Y4Bi2N2S (C2/m); ML-r2SCAN+rVV10; plasma frequency: 2.92 eV
GaZn2InBa (I4mm); ML-DFT (r2SCAN); plasma frequency: 5.27 eV
Sc4Rh5Ga (P4/mmm); ML-DFT (r2SCAN); plasma frequency: 3.48 eV
La5Ir3 (P4/ncc); ML-DFT (r2SCAN); plasma frequency: 1.90 eV
EuNi2As2 (I4/mmm); ML-DFT (r2SCAN); plasma frequency: 3.73 eV
In5Al2Sn (P-1); ML-DFT (r2SCAN); plasma frequency: 7.77 eV
Y2RhGa3 (P63/mmc); ML-DFT (r2SCAN); plasma frequency: 2.66 eV
Sc2Rh3Hg2 (P4/mmm); ML-DFT (r2SCAN); plasma frequency: 3.90 eV
Mg2LaIn9 (R-3m); ML-DFT (r2SCAN); plasma frequency: 5.39 eV
Mg2AgAu4Sn (R-3m); ML-DFT (r2SCAN); plasma frequency: 6.80 eV
YbMn2Zn6Ga (R-3); ML-DFT (r2SCAN); plasma frequency: 2.99 eV
Ti2Co2Ir2BeZn (R-3m); ML-DFT (r2SCAN); plasma frequency: 2.75 eV
Zr3Be2C4 (P4mm); ML-DFT (r2SCAN); r2SCAN plasma frequency: 3.08 eV
B20 CrSi; ML-DFT (r2SCAN); plasma frequency: 2.02 eV
Cr2NiPd (P4/mmm); ML-DFT (r2SCAN); plasma frequency: 4.28 eV
Zr6Co5As4N (Pm); ML-DFT (r2SCAN); plasma frequency: 1.50 eV
Y6GaAs2 (P-62m); ML-r2SCAN+rVV10; plasma frequency: 1.78 eV
Mn4TlPb3S9 (R-3m); ML-r2SCAN+rVV10; plasma frequency: 1.74 eV
Mg2PtAs2 (C2/m); ML-DFT (r2SCAN); plasma frequency: 3.64 eV
Ti4Nb4Mo3 (C2/m); ML-DFT (r2SCAN); plasma frequency: 3.74 eV
Cs2TlCu2F7 (I4/mmm); ML-DFT (r2SCAN); plasma frequency: 1.22 eV
Ti3Mn2Ge3 (P63/mcm); ML-DFT (r2SCAN); plasma frequency: 2.10 eV
TaSi4B4PRu10 (P4/mbm); ML-DFT (r2SCAN); plasma frequency: 3.74 eV
La3FeIn3Si2 (P-4m2); ML-DFT (r2SCAN); plasma frequency: 1.63 eV